# Properties predicted by machine learning for possibly hypothetical materials (not first-principles results)

## amorphous tin-gallium-selenium-sulfur (42 at.% Sn, 25 at.% Ga, 8 at.% Se and 25 at.% S)
ML-r²SCAN with HSE06's shift results
remark: a learned potential made the glass; this method failed a lab check
predicted Tauc gap: 0.43 eV

## KCaB5O9 (space group P21/c), F on O's site
ML-HSE06 results
remark: further charges may be stable
transition level above valence band (0/-1): 5.50 eV

## Ba2SrCoV2F14 (space group C2/c)
ML-r²SCAN+U and HSE06 results
electronic permittivity: 2.38

## Si (111) covered by TaS2
ML-r2SCAN results
interface energy: 0.34 J/m²

## Sr2Pd7PtP3 (space group I-4m2), neutral missing platinum atom (v_{Pt}), Pt-rich conditions
ML-r2SCAN results
formation energy: 1.08 eV

## Sr8Ti7SiO24 (space group I4/m)
ML-HSE06 results
predicted band gap: 3.44 eV

## KNaGeSi5As6 (space group P21/m)
ML-r2SCAN results
electronic permittivity by r2SCAN: 7.74

## Ca2PdZn2 (space group C2/c), (100) slab
ML-r2SCAN results
work function: 2.78 eV

## AlP (001) covered by NiP3
ML-r2SCAN results
interface energy: 0.98 J/m²

## monolayer Bi2Te3 on Y(10-10)
ML-r²SCAN+rVV10 with HSE06 band edges results
remark: this method failed a lab check
electron barrier: -0.54 eV

## NiLa2 (space group Immm), (031) surface
ML-r2SCAN results
work function: 2.68 eV

## CuAlTe2 (space group P-4m2), interstitial Al
ML-r²SCAN with HSE06 band edges results
remark: further charges may be stable
transition level above valence band (0/-1): 1.58 eV

## orthorhombic BaPd (010)/cubic YPt3 (111)
ML-r²SCAN+rVV10 results
remark: this method failed a lab check
work of separation: 1.79 J/m²

## CdZnTe2 (001) covered by Rh3Te2
ML-r2SCAN results
interface energy: 0.57 J/m²

## La3CuGeSe7 (space group P63), dysprosium-for-lanthanum substitution (Dy_{La}), optimal growth conditions for forming the defect
ML-r²SCAN+rVV10 with HSE06 band edges results
remark: further charges may be stable
formation energy with Fermi level in mid gap: 0.16 eV

## Ti3C2Cl2 contact to single-layer PtS2
ML-r²SCAN+rVV10 with HSE06 band edges results
remark: this method failed a lab check
electron barrier: 0.45 eV